Predictions of a model fitted to DFT for real and hypothetical materials (not first-principles results).

glassy P0.58Si0.42O2.29
functional: ML-r2SCAN+rVV10
remark: a learned potential made the glass
Young's modulus (Y): 56 GPa

glassy Al0.56Zr0.31Zn0.13O1.59
functional: ML-r2SCAN+rVV10
remark: a learned potential made the glass
Young's modulus (Y): 139 GPa

amorphous As46Ga38W16 oxide
functional: ML-r2SCAN+rVV10
remark: a learned potential made the glass
Young's modulus (Y): 47 GPa

amorphous Si58B24W18 oxynitride with 60% N
functional: ML-r2SCAN+rVV10
remark: a learned potential made the glass
Young's modulus (Y): 146 GPa

glassy Hf0.87Nb0.13O2.065
functional: ML-r2SCAN+rVV10
remark: a learned potential made the glass
Young's modulus (Y): 142 GPa

glassy Ti0.76Hf0.19Ba0.05O1.95
functional: ML-r2SCAN+rVV10
remark: a learned potential made the glass
Young's modulus (Y): 121 GPa

glassy Al0.8Hf0.15Sr0.05O1.55
functional: ML-r2SCAN+rVV10
remark: a learned potential made the glass
Young's modulus (Y): 147 GPa

glassy La0.42Y0.25Zr0.18Sr0.15O1.515
functional: ML-r2SCAN+rVV10
remark: a learned potential made the glass
Young's modulus (Y): 87 GPa

glassy Ge3In10S87
functional: ML-r2SCAN+rVV10
remark: a learned potential made the glass
Young's modulus (Y): 15 GPa

glassy Si24Te76
functional: ML-r2SCAN+rVV10
remark: a learned potential made the glass
Young's modulus (Y): 16 GPa

amorphous Ni72P18B10
functional: ML-r2SCAN
remark: a learned potential made the glass; the modulus is about 15% above a fully relaxed glass's
Young's modulus (Y): 124 GPa

glassy Si0.46Y0.36K0.18O1.55
functional: ML-r2SCAN+rVV10
remark: a learned potential made the glass
Young's modulus (Y): 69 GPa

melt-quenched amorphous Ta26Zr74
functional: ML-r2SCAN
remark: a learned potential made the glass; the modulus is about 15% above a fully relaxed glass's
Young's modulus (Y): 71 GPa

glassy Ag5P23S13Te59
functional: ML-r2SCAN+rVV10
remark: a learned potential made the glass
Young's modulus (Y): 22 GPa

glassy SiBAlOxNy (Si:B:Al = 83:13:4, O:N = 38:62)
functional: ML-r2SCAN+rVV10
remark: a learned potential made the glass
Young's modulus (Y): 178 GPa

amorphous Hf46Zr29Sr25 oxide
functional: ML-r2SCAN+rVV10
remark: a learned potential made the glass
Young's modulus (Y): 110 GPa

glassy S14Sb36Se50
functional: ML-r2SCAN+rVV10
remark: a learned potential made the glass
Young's modulus (Y): 19 GPa

amorphous Hf33Ta31W24Nb12 oxide
functional: ML-r2SCAN+rVV10
remark: a learned potential made the glass
Young's modulus (Y): 73 GPa

amorphous Sr60Ta40 oxide
functional: ML-r2SCAN+rVV10
remark: a learned potential made the glass
Young's modulus (Y): 63 GPa

amorphous Zn47Mo31Ge15Al7 oxide
functional: ML-r2SCAN+rVV10
remark: a learned potential made the glass
Young's modulus (Y): 64 GPa

glassy B0.54La0.31Al0.15O1.5
functional: ML-r2SCAN+rVV10
remark: a learned potential made the glass
Young's modulus (Y): 70 GPa

glassy S12Se25Te36Ti27
functional: ML-r2SCAN+rVV10
remark: a learned potential made the glass
Young's modulus (Y): 29 GPa

glassy Sn0.4Ga0.36K0.24O1.46
functional: ML-r2SCAN+rVV10
remark: a learned potential made the glass
Young's modulus (Y): 79 GPa

glassy B–N–H (41 at.% B, 44 at.% N and 15 at.% H, density 2.031 g/cm³)
functional: ML-r2SCAN+rVV10
remark: a learned potential made the glass
Young's modulus (Y): 145 GPa